Estimated by a model fitted to DFT

As<sub>i</sub> migration in Al<sub>2</sub>O<sub>3</sub> [C2/m, no. 12] (θ-phase, charge state +3) was studied in ML-predicted r2SCAN, where its migration barrier equals 1.14 eV.
A carbon–tin defect pair (C<sub>i</sub>–Sn<sub>Zn</sub>) in ZnO was studied in ML-HSE06 (remark: shallow levels aren't counted), where its transition level below conduction band (+2/0) equals 0.45 eV.
Within ML-estimated HSE06, a sodium–calcium defect pair (Na<sub>i</sub>–Ca<sub>Hf</sub>) in monoclinic HfO<sub>2</sub> is found to have a binding energy (positive if they attract) (Fermi level at the host's own trapped hole's level) of 0.25 eV.
Br<sub>i</sub> migration in BeO [P6<sub>3</sub>mc, no. 186] (wurtzite, charge state +3) was studied in ML-r2SCAN, where its migration barrier equals 2.58 eV.
Within ML-predicted HSE06, a lithium–rhenium defect pair (Li<sub>i</sub>–Re<sub>Ti</sub>) in anatase TiO<sub>2</sub> is found to have a binding energy (positive if they attract) (Re_Ti(+2) + Li_i(+1) → Re_Ti–Li_i(+3)) of -0.18 eV.
A sodium–magnesium defect pair (Na<sub>i</sub>–Mg<sub>Ge</sub>) in Ge was studied in ML-predicted HSE06, where its binding energy (positive if they attract) (Fermi level at mid-gap) equals 0.72 eV.
Within ML-HSE06, La on Al's site next to Sn on Al's site in wurtzite AlN [P63mc] is found to have a binding energy (positive if they attract) (between neutral defects) of 0.22 eV.
Within ML-predicted HSE06, a strontium–silicon defect pair (Sr<sub>Si</sub>–Si<sub>O</sub>) in alpha-quartz SiO<sub>2</sub> [P3<sub>2</sub>21, no. 154] is found to have a binding energy (positive if they attract) (Fermi level at the conduction band's bottom) of -1.01 eV.
A vacancy–lithium defect pair (V<sub>La</sub>–Li<sub>La</sub>) in hexagonal La<sub>2</sub>O<sub>3</sub> [P-3m1, no. 164] was studied in surrogate HSE06 (remark: shallow levels aren't counted), where its transition level above valence band (-3/-5) equals 2.02 eV.
A lithium–boron defect pair (Li<sub>i</sub>–B<sub>Si</sub>) in Si was studied in surrogate HSE06, where its binding energy (positive if they attract) (B_Si(-1) + Li_i(+1) → B_Si–Li_i(0)) equals 0.34 eV.
Within ML-predicted HSE06, a titanium–phosphorus defect pair (Ti<sub>Ga</sub>–P<sub>O</sub>) in β-Ga<sub>2</sub>O<sub>3</sub> is found to have a binding energy (positive if they attract) (P_O(+5) + Ti_Ga(+1) → P_O–Ti_Ga(+6)) of -1.42 eV.
A tantalum–carbon defect pair (Ta<sub>Sc</sub>–C<sub>O</sub>) in bixbyite Sc<sub>2</sub>O<sub>3</sub> was studied in ML-predicted HSE06, where its binding energy (positive if they attract) (C_O(-1) + Ta_Sc(+2) → C_O–Ta_Sc(+1)) equals 1.62 eV.
A lanthanum–barium defect pair (La<sub>Zr</sub>–Ba<sub>Zr</sub>) in baddeleyite (ZrO<sub>2</sub>) was studied in ML-estimated HSE06 (remark: shallow levels aren't counted), where its transition level above valence band (+1/0) equals 0.5 eV.
A manganese–cadmium defect pair (Mn<sub>Zr</sub>–Cd<sub>Hf</sub>) in ordered Hf<sub>0.5</sub>Zr<sub>0.5</sub>O<sub>2</sub> [Pc, no. 7] (chemically ordered alloy) was studied in estimated HSE06 (remark: shallow levels aren't counted), where its transition level above valence band (0/-1) equals 1.08 eV.
A gallium–gallium defect pair (Ga<sub>i</sub>–Ga<sub>i</sub>) in GaN was studied in estimated HSE06 (remark: shallow levels aren't counted), where its transition level above valence band (+1/0) equals 2.83 eV.
C on Ti's site next to Hf on Sr's site in tetragonal SrTiO3 [I4/mcm] was studied in surrogate HSE06, where its binding energy (positive if they attract) (Fermi level at mid-gap) equals 0.36 eV.
Within ML-estimated HSE06, a copper–vacancy defect pair (Cu<sub>i</sub>–V<sub>As</sub>) in AlAs (remark: shallow levels aren't counted) is found to have a transition level above valence band (+2/0) of 0.95 eV.
Within estimated HSE06, a carbon–silver defect pair (C<sub>S</sub>–Ag<sub>Zn</sub>) in zinc-blende ZnS [F-43m, no. 216] is found to have a binding energy (positive if they attract) (between neutral defects) of 0.95 eV.
Within surrogate HSE06, a lithium–calcium defect pair (Li<sub>i</sub>–Ca<sub>Zn</sub>) in ZnTe is found to have a binding energy (positive if they attract) (between neutral defects) of 0.12 eV.
Within surrogate HSE06, a copper–nitrogen defect pair (Cu<sub>i</sub>–N<sub>C</sub>) in 4H-SiC (remark: shallow levels aren't counted) is found to have a transition level above valence band (+2/0) of 1.9 eV.
Within surrogate HSE06, a lithium–vacancy defect pair (Li<sub>i</sub>–V<sub>O</sub>) in cubic Y<sub>2</sub>O<sub>3</sub> is found to have a binding energy (positive if they attract) (between neutral defects) of 0.78 eV.
A germanium–calcium defect pair (Ge<sub>In</sub>–Ca<sub>In</sub>) in c-In<sub>2</sub>O<sub>3</sub> was studied in surrogate HSE06 (remark: shallow levels aren't counted), where its transition level above valence band (+1/0) equals 0.47 eV.
Within ML-HSE06, a potassium–oxygen defect pair (K<sub>i</sub>–O<sub>N</sub>) in β-Si<sub>3</sub>N<sub>4</sub> [P6<sub>3</sub>/m, no. 176] is found to have a binding energy (positive if they attract) (Fermi level at mid-gap) of -0.63 eV.
Within ML-estimated HSE06, a potassium–titanium defect pair (K<sub>i</sub>–Ti<sub>Mo</sub>) in molybdenite (MoS<sub>2</sub>) [P6<sub>3</sub>/mmc, no. 194] is found to have a binding energy (positive if they attract) (Ti_Mo(-2) + K_i(+1) → Ti_Mo–K_i(-1)) of 0.9 eV.
Within surrogate HSE06, a hydrogen–titanium defect pair (H<sub>i</sub>–Ti<sub>Ge</sub>) in alpha-quartz GeO<sub>2</sub> [P3<sub>1</sub>21, no. 152] is found to have a binding energy (positive if they attract) (Fermi level at the conduction band's bottom) of 0.59 eV.
Sc<sub>i</sub> migration in LaAlO<sub>3</sub> [R-3c, no. 167] (rhombohedral, charge state +3) was studied in ML-predicted r2SCAN, where its migration barrier equals 1.88 eV.
A nitrogen–carbon defect pair (N<sub>i</sub>–C<sub>O</sub>) in rutile SnO<sub>2</sub> was studied in ML-HSE06, where its binding energy (positive if they attract) (between neutral defects) equals 3.02 eV.
Vacancy-assisted diffusion of substitutional phosphorus on oxygen sites in HfSiO<sub>4</sub> [I4<sub>1</sub>/amd, no. 141] (zircon-type, charge state -1) was studied in ML-HSE06, where its migration barrier equals 4.26 eV.
A sodium–chlorine defect pair (Na<sub>i</sub>–Cl<sub>i</sub>) in sinoite (Si<sub>2</sub>N<sub>2</sub>O) was studied in estimated HSE06, where its binding energy (positive if they attract) (Cl_i(0) + Na_i(+1) → Cl_i–Na_i(+1)) equals 0.54 eV.
A gallium–sodium defect pair (Ga<sub>i</sub>–Na<sub>Ga</sub>) in GaP was studied in surrogate HSE06, where its binding energy (positive if they attract) (Na_Ga(-2) + Ga_i(+1) → Na_Ga–Ga_i(-1)) equals 1.26 eV.
Al on Ga's site next to interstitial vanadium (V, which isn't a vacancy) in zinc-blende GaSb [F-43m] was studied in estimated HSE06 (remark: shallow levels aren't counted), where its transition level above valence band (+1/0) equals 0.63 eV.
Within ML-r2SCAN, Y migration by the interstitial mechanism in GaAs [F-43m] (zinc-blende, charge +3) is found to have a migration barrier of 1.59 eV.